Estimated by a model fitted to DFT

| compound | functional | remark | interface separation energy [J m-2] |
|---|---|---|---|
| PtGe (011) (Pnma) on top of MgS (100) (Fm-3m) | ML-estimated r²SCAN+rVV10 | this method failed a lab check: work of separation | 0.5 |
| Fm-3m CdO(100) on Fm-3m MgO(100) | ML-estimated r²SCAN+rVV10 | - | 0.8 |
| YB$_4$ (110) (P4/mbm) on top of Ca (111) (Fm-3m) | ML-estimated r²SCAN+rVV10 | - | 3.3 |
| SrBi$_2$O$_4$ (100) (C2/m) on top of MgS (100) (Fm-3m) | ML-estimated r²SCAN+rVV10 | - | 0.4 |
| NdZn (110) (Pm-3m) on top of RbSmO$_2$ (0001) (R-3m) | ML-estimated r²SCAN+rVV10 | this method failed a lab check: work of separation | 0.3 |
| Cr$_5$B$_3$ (101) (I4/mcm) on top of Yb (100) (Fm-3m) | ML-estimated r²SCAN+rVV10 | - | 2.8 |
| MoC (11-20) (P-6m2) on top of K$_3$As (0001) (P6$_3$/mmc) | ML-estimated r²SCAN+rVV10 | this method failed a lab check: work of separation | 1.3 |
| Pm-3m YMg(100) on P-31m SrSb2O6(10-12) | ML-estimated r²SCAN+rVV10 | this method failed a lab check: work of separation | 4.1 |